{"formula": "MnRhPdZn", "sg": "Pm", "xc": "ML-DFT (r2SCAN)", "predicted band gap [eV]": 0.00}
{"formula": "orthorhombic perovskite strontium hafnium oxide", "sg": "No. 62", "case": "W substitutional on Hf", "xc": "ML-r2SCAN with HSE06 band edges", "remark": "further charges may be stable", "transition level above valence band (+1/0) [eV]": 3.98}
{"formula": "Ca7In3Co2Pd", "sg": "P-6", "xc": "ML-DFT (r2SCAN)", "energy of formation [eV per atom]": -0.28}
{"formula": "GaB5Sb2As5", "sg": "No. 12", "case": "(110) surface", "xc": "ML-RPBE", "adsorption energy of N by RPBE [eV]": 0.41}